Machine-learning estimates, not calculations

Task: estimate the ML-estimated HSE06 result for the As_O-Mg_Hf associate in monoclinic HfO₂.
Answer: pairing energy for E_F = E_v + E_g/2 (positive = bound) 0.73 eV

Q: What does ML-HSE06 give for the B_Zr-Ba_Zr associate in baddeleyite (ZrO₂) (remark: shallow levels aren't counted)?
A: The (0/1-) defect level below the bottom of the conduction band is 4.23 eV.

Q: What does estimated HSE06 give for the Beᵢ-Oᵢ associate in corundum (Al₂O₃)?
A: The pairing energy for n-type limit, E_F = E_c (positive = bound) is 0.64 eV.

Q: What does ML-predicted HSE06 give for the Ag_Ga-Li_Ga associate in hexagonal GaN?
A: The pairing energy for (Ag_Ga–Li_Ga)[1-] from Ag_Ga[0] + Li_Ga[1-] (positive = bound) is 0.76 eV.

Q: What does estimated HSE06 give for the Sn_Ge-v_Ge associate in zincblende SiGe (F4̄3m, No. 216) (modeled as an ordered alloy) (remark: shallow levels aren't counted)?
A: The (0/1-) defect level above the top of the valence band is 0.54 eV.

Task: estimate the ML-predicted HSE06 result for Ga on Hf's site next to Ge on Zr's site in HfZrO4 (Pc) (an ordered alloy).
Answer: pairing energy for n-type limit, E_F = E_c (positive = bound) -0.44 eV

Task: estimate the ML-predicted r²SCAN result for Mnᵢ diffusion in zincblende ZnTe (q=+2).
Answer: migration barrier 0.61 eV

Q: What does estimated HSE06 give for Ge on C's site next to Ru on C's site in 4H-SiC (P63mc) (remark: shallow levels aren't counted)?
A: The (3+/2+) defect level below the bottom of the conduction band is 2.34 eV.

Q: What does ML-predicted r²SCAN give for Nᵢ diffusion in rutile SnO₂ (q=-3)?
A: The migration barrier is 1.39 eV.

Q: What does ML-HSE06 give for the Au_C-Sb_C associate in cubic diamond (C) (remark: shallow levels aren't counted)?
A: The (1+/0) defect level above the top of the valence band is 0.84 eV.

Task: estimate the ML-estimated HSE06 result for the Cl_Ge-Liᵢ associate in diamond-cubic Ge (remark: shallow levels aren't counted).
Answer: (1+/0) defect level above the top of the valence band 0.39 eV

Q: What does surrogate HSE06 give for the Cu_Si-Mg_Si associate in α-quartz SiO₂?
A: The pairing energy for (Cu_Si–Mg_Si)[2-] from Cu_Si[1-] + Mg_Si[1-] (positive = bound) is 1.11 eV.

Q: What does estimated HSE06 give for the O_S-Coᵢ associate in molybdenite (MoS₂) (P6₃/mmc, No. 194)?
A: The pairing energy for (O_S–Coᵢ)[1+] from O_S[0] + Coᵢ[1+] (positive = bound) is 0.11 eV.

Task: estimate the surrogate HSE06 result for the Hᵢ-Naᵢ associate in diamond cubic Si (Fd3̄m, No. 227).
Answer: pairing energy for (Hᵢ–Naᵢ)[2+] from Hᵢ[1+] + Naᵢ[1+] (positive = bound) -0.32 eV

Q: What does ML-HSE06 give for the B_Ga-K_Ga associate in monoclinic Ga₂O₃ (remark: shallow levels aren't counted)?
A: The (1-/2-) defect level above the top of the valence band is 1.9 eV.

Task: estimate the surrogate HSE06 result for the Al_La-Naᵢ associate in hexagonal La₂O₃ (remark: shallow levels aren't counted).
Answer: (0/1-) defect level above the top of the valence band 5.05 eV

Q: What does surrogate HSE06 give for the Fe_Ga-v_Ga associate in zincblende GaAs (F4̄3m, No. 216)?
A: The pairing energy for (Fe_Ga–v_Ga)[1-] from Fe_Ga[0] + v_Ga[1-] (positive = bound) is 0.21 eV.